Crystal  System  Method  Dissolution energy from the elemental solute [eV]
rhodium  Cr in dilute solid solution  ML-r²SCAN  -0.57